Approximate values from a learned model for materials that may not exist (not calculations)

Task: estimate the ML-r2SCAN result for paired Ag-on-Zn and Zn-on-Ag antisites in tetragonal Ag2ZnGeS4 (I-42m, no. 121) (charge: 0).
Answer: energy cost of swapping two nearby atoms 0.26 eV

Task: estimate the ML-r2SCAN result for paired In-on-Zn and Zn-on-In antisites in cubic ZnIn2O4 (Fd-3m, no. 227) (charge: 0).
Answer: energy cost of swapping two nearby atoms 0.34 eV

Task: estimate the ML-r2SCAN result for Al and Te on each other's sites in AlAsTe (Pca21) (charge: 0).
Answer: energy cost of swapping two nearby atoms 2.96 eV

Task: estimate the ML-r2SCAN result for paired Se-on-Y and Y-on-Se antisites in monoclinic Y5AgSe4 (C2/m, no. 12) (charge: 0).
Answer: energy cost of swapping two nearby atoms 6.40 eV

Q: What does ML-r2SCAN give for paired Al-on-Rh and Rh-on-Al antisites in trigonal LiAlRh2 (P-3m1, no. 164) (charge: 0)?
A: The energy cost of swapping two nearby atoms is 1.54 eV.

Task: estimate the ML-r2SCAN+rVV10 result for paired Zn-on-Sc and Sc-on-Zn antisites in orthorhombic ZnScInS4 (Imma, no. 74) (charge: 0).
Answer: energy cost of swapping two nearby atoms 0.96 eV

Q: What does ML-r2SCAN give for Y and Ta on each other's sites in YTaO4 (Pnc2) (charge: 0)?
A: The energy cost of swapping two nearby atoms is 1.94 eV.

Q: What does ML-r2SCAN give for paired Ac-on-Si and Si-on-Ac antisites in monoclinic Ac2SiO5 (P21/c, no. 14) (charge: 0)?
A: The energy cost of swapping two nearby atoms is 5.26 eV.

Q: What does ML-r2SCAN give for Cr and Sb on each other's sites in SbCrS3 (Pnma) (charge: 0)?
A: The energy cost of swapping two nearby atoms is 2.29 eV.

Q: What does ML-r2SCAN give for paired Pd-on-Ge and Ge-on-Pd antisites in rhombohedral Ni3PdGe6 (R-3m, no. 166) (charge: 0)?
A: The energy cost of swapping two nearby atoms is 1.05 eV.

Q: What does ML-r2SCAN give for paired Pd-on-Sc and Sc-on-Pd antisites in tetragonal Sc2Pd5Bi3 (P4/mmm, no. 123) (charge: 0)?
A: The energy cost of swapping two nearby atoms is 1.40 eV.

Task: estimate the ML-r2SCAN result for paired Zr-on-Hf and Hf-on-Zr antisites in orthorhombic HfZr2N2 (Immm, no. 71) (charge: 0).
Answer: energy cost of swapping two nearby atoms 0.16 eV

Q: What does ML-r2SCAN give for paired Pd-on-Hf and Hf-on-Pd antisites in hexagonal HfPdSi (P-62m, no. 189) (charge: 0)?
A: The energy cost of swapping two nearby atoms is 2.46 eV.

Q: What does ML-r2SCAN give for paired Ta-on-Rh and Rh-on-Ta antisites in cubic Ta3Rh (Pm-3n, no. 223) (charge: 0)?
A: The energy cost of swapping two nearby atoms is 1.12 eV.

Q: What does ML-r2SCAN give for paired Ba-on-Li and Li-on-Ba antisites in rhombohedral LiBa3OsO6 (R-3c, no. 167) (charge: 0)?
A: The energy cost of swapping two nearby atoms is 2.30 eV.

Q: What does ML-r2SCAN give for paired Te-on-Zn and Zn-on-Te antisites in cubic Zn8TeSe7 (F-43m, no. 216) (charge: 0)?
A: The energy cost of swapping two nearby atoms is 5.62 eV.

Q: What does ML-r2SCAN give for paired Cd-on-Sn and Sn-on-Cd antisites in trigonal Cd2SnO4 (P3m1, no. 156) (charge: 0)?
A: The energy cost of swapping two nearby atoms is 0.62 eV.

Task: estimate the ML-r2SCAN result for paired B-on-S and S-on-B antisites in monoclinic V6BS2 (C2/m, no. 12) (charge: 0).
Answer: energy cost of swapping two nearby atoms 1.88 eV

Q: What does ML-r2SCAN give for Zr and Sm on each other's sites in Sm4Zr3Co2 (P2/m) (charge: 0)?
A: The energy cost of swapping two nearby atoms is 0.42 eV.

Q: What does ML-r2SCAN+U give for paired Ir-on-Y and Y-on-Ir antisites in pyrochlore Y2Ir2O7 (charge: 0)?
A: The energy cost of swapping two nearby atoms is 3.25 eV.

Q: What does ML-r2SCAN give for paired Mg-on-Rh and Rh-on-Mg antisites in rhombohedral Mg6Al2Ag3SnRh3 (R-3m, no. 166) (charge: 0)?
A: The energy cost of swapping two nearby atoms is 1.17 eV.

Q: What does ML-r2SCAN give for V and Cr on each other's sites in VCrO4 (I41md) (charge: 0)?
A: The energy cost of swapping two nearby atoms is 0.24 eV.

Task: estimate the ML-r2SCAN result for paired Cu-on-Zn and Zn-on-Cu antisites in tetragonal Ca2CuZn7 (P-4m2, no. 115) (charge: 0).
Answer: energy cost of swapping two nearby atoms -0.26 eV

Task: estimate the ML-r2SCAN result for paired Fe-on-Ba and Ba-on-Fe antisites in orthorhombic BaLaFeO4 (Cmcm, no. 63) (charge: 0).
Answer: energy cost of swapping two nearby atoms 4.72 eV

Task: estimate the ML-r2SCAN result for paired Ca-on-Ir and Ir-on-Ca antisites in orthorhombic CaIr2B2 (Fddd, no. 70) (charge: 0).
Answer: energy cost of swapping two nearby atoms 5.48 eV

Task: estimate the ML-r2SCAN result for paired Pt-on-Mn and Mn-on-Pt antisites in triclinic Li2Mn3Bi2Pt6S4O12 (P-1, no. 2) (charge: 0).
Answer: energy cost of swapping two nearby atoms 1.33 eV

Task: estimate the ML-r2SCAN result for paired Cu-on-W and W-on-Cu antisites in tetragonal W2CuB2 (P4/mbm, no. 127) (charge: 0).
Answer: energy cost of swapping two nearby atoms 2.45 eV

Task: estimate the ML-r2SCAN result for La and Rh on each other's sites in La20Te16Rh3S (Cm) (charge: 0).
Answer: energy cost of swapping two nearby atoms 3.86 eV

Task: estimate the ML-r2SCAN result for paired Hf-on-Ge and Ge-on-Hf antisites in orthorhombic HfGe2 (Cmcm, no. 63) (charge: 0).
Answer: energy cost of swapping two nearby atoms 2.93 eV

Task: estimate the ML-r2SCAN result for paired Ga-on-La and La-on-Ga antisites in rhombohedral LaGaO3 (R-3c, no. 167) (charge: 0).
Answer: energy cost of swapping two nearby atoms 5.43 eV

Task: estimate the ML-r2SCAN result for paired Pd-on-Pt and Pt-on-Pd antisites in orthorhombic Pd2PtSn2 (Cmc21, no. 36) (charge: 0).
Answer: energy cost of swapping two nearby atoms 0.24 eV

Task: estimate the ML-r2SCAN result for paired W-on-Ra and Ra-on-W antisites in triclinic Ba3RaW3S9O40 (P-1, no. 2) (charge: 0).
Answer: energy cost of swapping two nearby atoms 6.33 eV